Surrogate-model predictions

film of cubic PrH2(111) on cubic KZnF3(100) / surrogate r²SCAN+rVV10 (remark: this method failed a lab check: work of separation) / work of separation 1.1 J/m²
I4/mcm TiSb2(101) on Fm-3m HoAs(100) / surrogate r²SCAN+rVV10 / work of separation 1 J/m²
film of rhombohedral Bi(0001) on rhombohedral KYS2(10-14) / surrogate r²SCAN+rVV10 (remark: this method failed a lab check: work of separation) / work of separation 0.3 J/m²
Pnma YAlO3(001) on Cmc21 Si2N2O(100) / surrogate r²SCAN+rVV10 / work of separation 3.6 J/m²
film of cubic ErMg(100) on hexagonal Pd2Ge(11-21) / surrogate r²SCAN+rVV10 / work of separation 3.3 J/m²
Co(0001) on TaSi2(11−21) (C40 structure) / surrogate r²SCAN+rVV10 (remark: this method has passed no lab check, and failed one on pairs that react) / work of separation 4.2 J/m²
film of orthorhombic TiSi(001) on rhombohedral ZnPdF6(0001) / surrogate r²SCAN+rVV10 (remark: this method failed a lab check: work of separation) / work of separation 4.3 J/m²
film of cubic ErMg(100) on cubic TiN(100) / surrogate r²SCAN+rVV10 / work of separation 2.1 J/m²
film of trigonal Hf2N2S(0001) on cubic PbF2(111) / surrogate r²SCAN+rVV10 / work of separation 0.9 J/m²
diamond-type C(001) covered by Cd(0001) / surrogate r²SCAN+rVV10 (remark: this method failed its lab check) / work of separation 1.3 J/m²
film of tetragonal YPO4(100) on cubic Mg2Si(110) / surrogate r²SCAN+rVV10 / work of separation 1.3 J/m²
film of trigonal Li2CeP2(10-11) on cubic BaO(100) / surrogate r²SCAN+rVV10 / work of separation 0.9 J/m²
film of cubic CdS(111)A on hexagonal Li3P(0001) / surrogate r²SCAN+rVV10 / work of separation 1.4 J/m²
Ir(001) on B-ended MoB2(0001) (rhombohedral MoB2 structure) / surrogate r²SCAN+rVV10 (remark: this method has passed no lab check, and failed one on pairs that react) / work of separation 5 J/m²
R-3m B13C2(0001) on Pm-3m TmAu(111) / surrogate r²SCAN+rVV10 / work of separation 3.2 J/m²
film of cubic MgAg(111) on cubic TaIr3(110) / surrogate r²SCAN+rVV10 / work of separation 4 J/m²
CaWO4(112) covered by Zr(0001) / surrogate r²SCAN+rVV10 (remark: this method failed a lab check: a work of adhesion's change between two substrates) / work of separation 2.1 J/m²
film of cubic Si(111) on cubic AlAs(111)A / surrogate r²SCAN+rVV10 / work of separation 1.7 J/m²
film of tetragonal Ti5Se4(100) on cubic Nb3Al2C(110) / surrogate r²SCAN+rVV10 / work of separation 1.7 J/m²
Zr(0001) on MoO2(100) (tugarinovite structure) / surrogate r²SCAN+rVV10 (remark: this method has passed no lab check, and failed one on pairs that react) / work of separation 3.7 J/m²
film of hexagonal TaB2(10-12) on tetragonal ZnP2(001) / surrogate r²SCAN+rVV10 (remark: this method failed a lab check: work of separation) / work of separation 2 J/m²
film of orthorhombic SrN6(001) on cubic MgO(100) / surrogate r²SCAN+rVV10 / work of separation 0.5 J/m²
film of tetragonal CrO2(100) on tetragonal TiAl(110) / surrogate r²SCAN+rVV10 / work of separation 3.6 J/m²
film of tetragonal TaP(001) on orthorhombic Cu3Sn(001) / surrogate r²SCAN+rVV10 / work of separation 3.4 J/m²
film of orthorhombic Ca3SiO(001) on cubic AlP(110) / surrogate r²SCAN+rVV10 / work of separation 1.2 J/m²
film of cubic HfB12(100) on cubic AuZn(110) / surrogate r²SCAN+rVV10 / work of separation 2.2 J/m²
film of cubic CaSe(100) on HfO2(010) (Pbca) / surrogate r²SCAN+rVV10 / work of separation 0.8 J/m²
film of cubic Fe4N(111) on trigonal Ti6O(0001) / surrogate r²SCAN+rVV10 / work of separation 5.4 J/m²
film of cubic Cu(111) on tetragonal Mo2N(101) / surrogate r²SCAN+rVV10 / work of separation 3.7 J/m²
Fd-3m Si(100) on Fd-3m Ge(100) / surrogate r²SCAN+rVV10 / work of separation 2.2 J/m²
film of monoclinic Nb2O5(111) on cubic BeSe(110) / surrogate r²SCAN+rVV10 / work of separation 0.6 J/m²
R-3m RbYS2(0001) on P63mc InN(0001)A / surrogate r²SCAN+rVV10 / work of separation 0.3 J/m²